# A fitted model's guesses for known or invented materials (not calculations)

We ran ML-r²SCAN+rVV10 with HSE06 band edges on Au(001) on SrMoO4(112) and found that its electron barrier is 1.73 eV.
When Sn(100) on LiCl(110) is calculated with ML-r²SCAN+rVV10 with HSE06 band edges, the electron barrier is 4.08 eV.
We ran ML-r²SCAN+rVV10 with HSE06 band edges on Pt(111) on YF3(111) (β-YF3 structure) and found that its electron barrier is 5.29 eV.
We ran ML-r²SCAN+rVV10 with HSE06 band edges on Bi(0001) on SnO2-terminated BaSnO3(001) and found that its electron barrier is 0.13 eV.
We ran ML-r²SCAN+rVV10 with HSE06 band edges on Co(0001) on Li3PO4(110) and found that its electron barrier is 4.71 eV.
We ran ML-r²SCAN+rVV10 with HSE06 band edges on NiAl(110) on brookite-structured TiO2(110) and found that its electron barrier is 0.31 eV.
We ran ML-r²SCAN+rVV10 with HSE06 band edges on Ni(111) on Bi2O3(−101) (bismite structure) and found that its electron barrier is 1.53 eV.
When CuPd(110) on InTaO4(010) (wolframite structure) is calculated with ML-r²SCAN+rVV10 with HSE06 band edges, the electron barrier is 2.20 eV.
We ran ML-r²SCAN+rVV10 with HSE06 band edges on Ir(111) on MgTiO3(0001) and found that its electron barrier is 3.01 eV.
We ran ML-r²SCAN+rVV10 with HSE06 band edges on Sr(111) on Ca-terminated CaSnO3(010) and found that its electron barrier is -0.05 eV.
We ran ML-r²SCAN+rVV10 with HSE06 band edges on Zn(0001) on ZnGa2O4(001) and found that its electron barrier is 0.79 eV.
We ran ML-r²SCAN+rVV10 with HSE06 band edges on Rh(111) on Ta2O5(100) and found that its electron barrier is 1.21 eV.
We ran ML-r²SCAN+rVV10 with HSE06 band edges on Pt(001) on Al2SiO5(101) and found that its electron barrier is 3.63 eV.
When Pt(001) on CeO2(111) is calculated with ML-r²SCAN+rVV10 with HSE06 band edges, the electron barrier is 0.96 eV.
We ran ML-r²SCAN+rVV10 with HSE06 band edges on Ba(110) on corundum-structured In2O3(01−12) and found that its electron barrier is -0.74 eV.
We ran ML-r²SCAN+rVV10 with HSE06 band edges on Ag(111) on BeO(11−20) and found that its electron barrier is 4.98 eV.
When Ba(110) on KCl(001) is calculated with ML-r²SCAN+rVV10 with HSE06 band edges, the electron barrier is 0.77 eV.
We ran ML-r²SCAN+rVV10 with HSE06 band edges on NiAl(110) on WO3(−101) (monoclinic tungsten trioxide structure) and found that its electron barrier is -0.09 eV.
We ran ML-r²SCAN+rVV10 with HSE06 band edges on Ag(001) on PbF2(111) and found that its electron barrier is 2.08 eV.
When Ta(110) on SrF2(111) is calculated with ML-r²SCAN+rVV10 with HSE06 band edges, the electron barrier is 2.54 eV.
When Ni(111) on TiO2-terminated SrTiO3(001) is calculated with ML-r²SCAN+rVV10 with HSE06 band edges, the electron barrier is 0.40 eV.
When Ni(111) on LaAlO3(11−20) is calculated with ML-r²SCAN+rVV10 with HSE06 band edges, the electron barrier is 1.67 eV.
We ran ML-r²SCAN+rVV10 with HSE06 band edges on Pt(111) on LaInO3(001) and found that its electron barrier is 2.18 eV.
When Li(110) on CaO(110) (rock salt structure) is calculated with ML-r²SCAN+rVV10 with HSE06 band edges, the electron barrier is 1.21 eV.